According to ML-r2SCAN, a neutral O vacancy in MoO3 (space group P3) (O-rich) has a defect formation enthalpy ΔHf of 2.82 eV.

At the ML-r2SCAN+rVV10 level, a neutral V_S center in CdGa12P12S (space group R3, no. 146) (sulfur-rich environment) shows a defect formation enthalpy ΔHf of 3.34 eV.

At the ML-r2SCAN level, a neutral Lu vacancy in Lu2SiS (space group Cmcm) (Lu-rich) shows a defect formation enthalpy ΔHf of 2.13 eV.

At the ML-r2SCAN level, a neutral V_Rh center in Ti7Ga7Rh4 (space group C2221, no. 20) (rhodium-rich environment) shows a defect formation enthalpy ΔHf of 2.77 eV.

At the ML-r2SCAN level, a neutral V_O center in Ba2Sr4Cd3W3O18 (space group P2, no. 3) (oxygen-rich environment) shows a defect formation enthalpy ΔHf of 4.40 eV.

According to ML-r2SCAN, a neutral V_Al center in Hf3MnAl8 (space group R3m, no. 160) (aluminum-rich environment) has a defect formation enthalpy ΔHf of 1.18 eV.

According to ML-r2SCAN, a neutral Ga vacancy in CaPtGa6 (space group P4/mmm) (Ga-rich) has a defect formation enthalpy ΔHf of 0.84 eV.

According to ML-r2SCAN, a neutral V_La center in La18Cr3Cu4O38 (space group P21, no. 4) (lanthanum-rich environment) has a defect formation enthalpy ΔHf of 9.33 eV.